ML estimates for real and hypothetical materials (not simulated directly):

Task: estimate the ML-DD-RSH-CAM result for the point defect V_Ag in AgAsGa₂Se₂ [I4̄m2, tetragonal] (remark: further charges may be stable).
Answer: (1-/0) CTL above the VBM 0.0 eV

Task: estimate the ML-r²SCAN+rVV10 result for K₃Np₂PuS₆ [C2/m, monoclinic].
Answer: me* 7 m0

Q: What does ML-r2SCAN give for glassy 35.1La₂O₃-51.4ZrO₂-13.5GeO₂ (mol%) (remark: a learned potential made the glass)?
A: The total dielectric constant (electronic + ionic) is 23.

Task: estimate the ML-r²SCAN with hybrid band edges result for a-Sm₀.₆La₀.₄O₁.₅ on a single-layer MoS₂ substrate (remark: a learned potential made the glass; this method failed a lab check; 4f levels left out).
Answer: conduction band discontinuity (insulator relative to the semiconductor) 3.5 eV

Q: What does ML-r²SCAN+U give for scandium bromide [P6₂22, hexagonal] (remark: without LO-TO splitting)?
A: The highest phonon wavenumber at q = 0 (without LO–TO splitting) is 291 cm^-1.

Q: What does ML-r2SCAN give for Th5Mg24 [I-43m]?
A: The E_form is 0.0 eV atom⁻¹.

Q: What does ML-r²SCAN+rVV10 and HSE06 give for cesium uranyl chloride [C2/m, monoclinic]?
A: The εs is 5.7.

Task: estimate the ML-r2SCAN result for O₈Ra₃V₂ [Cmcm, orthorhombic].
Answer: εs 14

Q: What does ML-r2SCAN give for Sr5Sn2O9 [P42/mnm]?
A: The εs is 16.

Q: What does ML-r²SCAN+rVV10 give for the HfS₄Sn₂ (112̄0) surface [P3₁, trigonal]?
A: The surface energy is 0.5 J/m^2.

Q: What does ML-r2SCAN give for TbZn2Si2 [I4/mmm]?
A: The bulk resistivity at room temperature is 19 uOhm cm.

Q: What does ML-r2SCAN give for O₇Sc₂Zr₂ [Fd3̄m, cubic]?
A: The ion-clamped dielectric constant (r²SCAN) is 4.9.

Task: estimate the ML-r²SCAN+rVV10 result for W (110) in contact with Ga₂O₃ (010) (β-gallia structure) (remark: this method failed a lab check).
Answer: W_sep 3.0 J/m^2

Task: estimate the ML-r²SCAN+rVV10 result for the point defect V_H× in C₁₄H₁₃N₅OPb [P1̄, triclinic] (under hydrogen-rich conditions).
Answer: formation energy E_f 1.8 eV

Q: What does ML-r²SCAN+rVV10 with HSE06 band edges give for orthorhombic SrSnO₃ (010) covered by TiSi₂ (111) (Fddd) (remark: this method failed a lab check)?
A: The n-SBH is 0.3 eV.

Q: What does ML-r²SCAN+rVV10 give for Ba₂Ga₂MgP₄ [C2/m, monoclinic]?
A: The incompressibility is 55 GPa.

Task: estimate the ML-HSE06 + spin-orbit coupling result for the AlP/In₀.₃₇₅Ga₀.₆₂₅As₀.₈₇₅P₀.₁₂₅ heterojunction (substrate: GaAs(001)) (remark: this method failed a lab check).
Answer: hole barrier from the first layer into the second layer -1.0 eV

Task: estimate the ML-r2SCAN result for Al₇MgPd₂₄ [Imm2, orthorhombic].
Answer: shear modulus of elasticity 52 GPa

Task: estimate the ML-r²SCAN+rVV10 result for SSe₂Te₃W₃ [Pnnm, orthorhombic].
Answer: E_form -0.4 eV atom⁻¹

Task: estimate the ML-r²SCAN+U result for BaVTiO6 [C2].
Answer: mh* 5 m0

Task: estimate the ML-HSE06 result for the double perovskite O₆Sr₂TeZn (100) surface [I4/m, tetragonal] (from the bulk band edges).
Answer: ionisation energy 7.7 eV

Task: estimate the ML-r2SCAN result for Y18Zn9O5 [P-6m2].
Answer: E_form -1.2 eV atom⁻¹

Q: What does ML-r2SCAN give for glassy Si₃₇C₁₅N₇H₄₁ (mass density 2.214 g cm⁻³) (remark: a learned potential made the glass)?
A: The total dielectric constant (electronic + ionic) is 8.

Task: estimate the ML-r2SCAN result for AcAl₅Cu₂ [Immm, orthorhombic].
Answer: ωp 4.7 eV